At the ML-r2SCAN level, NaLu$_7$ZrSi$_9$ (Cmcm) shows an incompressibility of 87 GPa.